Calculated results with some random noise added

Task: estimate the approximate HSE06 result for a Zr atom occupying an Al site beside substitutional C on the N sublattice in wurtzite AlN.
Answer: location of ε(+3/+1) above the valence band edge -0.28 eV

Q: What does approximate HSE06 give for Al occupying one Mg site directly beside Sc on the Mg sublattice in rock-salt MgO?
A: The neutral binding energy is 0.02 eV.

Task: estimate the approximate HSE06 result for a missing gallium atom beside substitutional zinc on the gallium sublattice in β-Ga2O3 (remark: Zn_Ga–v_Ga(+1) can rearrange into a lower defect; the host may rearrange around Zn_Ga–v_Ga(+1); Zn_Ga–v_Ga can rearrange into a lower defect).
Answer: +1/0 charge-state transition energy above the VBM 1.46 eV

Q: What does approximate r2SCAN give for Ru interstitial with charge +2 in bixbyite Y2O3 (remark: At the highest saddle the closed shell isn't the lowest electronic state; If the spin changes on the way, to 2 unpaired electrons, the barrier in r2SCAN could be as low as 3.00 eV; If the spin changes on the way, to 2 unpaired electrons, the barrier in HSE06 could be as low as 3.08 eV; If the spin changes on the way, to 4 unpaired electrons, the barrier in r2SCAN in the smaller cell could be as low as 3.35 eV)?
A: The hopping barrier for long-range diffusion (in all three dimensions) is 3.99 eV.

Task: estimate the approximate HSE06 result for a complex of a Sc_Si substitution and a vacant silicon site in 4H-SiC (remark: Sc_Si–v_Si(-3) can rearrange into a lower defect; Sc_Si–v_Si can rearrange into a lower defect; v_Si can rearrange into a lower defect).
Answer: charge-conserving binding energy for Sc_Si(-1) + v_Si(-2) → Sc_Si–v_Si(-3) -0.21 eV

Q: What does approximate HSE06 give for substitutional C on the As sublattice next to C substituting for As in cubic BAs in F-43m?
A: The binding energy (positive if they attract) (C_As(-1) + C_As(-1) + 2 h⁺ → C_As–C_As(0)) is 0.4 eV.

Task: estimate the approximate HSE06 result for O vacancy in ceria (CeO2) (remark: a lower state of v_O(0) may be missing; a lower state of v_O(+1) may be missing).
Answer: ε(+1/0) referenced to the valence band edge 2.32 eV

Q: What does approximate HSE06 give for substitutional Hf on the Si sublattice in α-quartz SiO2 (remark: at or just beyond a band edge in HSE06)?
A: The transition level above valence band (0/-1) is 7.7 eV.